Surrogate-model predictions

{"compound": "Fm-3m PbS(110) on Pnma GeSe(100)", "method": "ML-estimated r2SCAN+rVV10", "work of separation [J/m²]": 0.4}
{"compound": "RbCl(110) with a TaSi₂(101̄0) overlayer", "method": "ML-estimated r2SCAN+rVV10", "remark": "this method failed a lab check: work of separation", "work of separation [J/m²]": 1}
{"compound": "R-3m Y2C(0001) on F-43m GaAs(110)", "method": "ML-estimated r2SCAN+rVV10", "remark": "this method failed a lab check: work of separation", "work of separation [J/m²]": 2.1}
{"compound": "P63mc PbI2(0001) [4H polytype] on Fdd2 Sr3As4(010)", "method": "ML-estimated r2SCAN+rVV10", "work of separation [J/m²]": 0.3}
{"compound": "Pmc21 AlInN2(010) [wurtzite (10-10)] on I4/mcm CsN3(101)", "method": "ML-estimated r2SCAN+rVV10", "work of separation [J/m²]": 0.7}
{"compound": "CuSbS₂(001) with a WN(0001) overlayer", "method": "ML-estimated r2SCAN+rVV10", "remark": "this method failed a lab check: work of separation", "work of separation [J/m²]": 2.9}
{"compound": "hexagonal CdSe(101̄0) with a PtSi(101) overlayer", "method": "ML-estimated r2SCAN+rVV10", "remark": "this method failed a lab check: work of separation", "work of separation [J/m²]": 1}
{"compound": "Nb₄AlC₃(0001) with a monoclinic MoO₂(101̄) overlayer", "method": "ML-estimated r2SCAN+rVV10", "work of separation [J/m²]": 3.6}
{"compound": "Pm-3m ZrRu(110) on I4/mcm TiSb2(110)", "method": "ML-estimated r2SCAN+rVV10", "work of separation [J/m²]": 2.8}
{"compound": "YAlO₃(110) with a SrPd₅(0001) overlayer", "method": "ML-estimated r2SCAN+rVV10", "remark": "this method failed a lab check: work of separation", "work of separation [J/m²]": 1.4}
{"compound": "Cmcm YSi(010) on Pm-3m KMgH3(110)", "method": "ML-estimated r2SCAN+rVV10", "remark": "this method failed a lab check: work of separation", "work of separation [J/m²]": 0.9}
{"compound": "I4/mmm In(110) on Cmc21 WP2(021)", "method": "ML-estimated r2SCAN+rVV10", "work of separation [J/m²]": 1.4}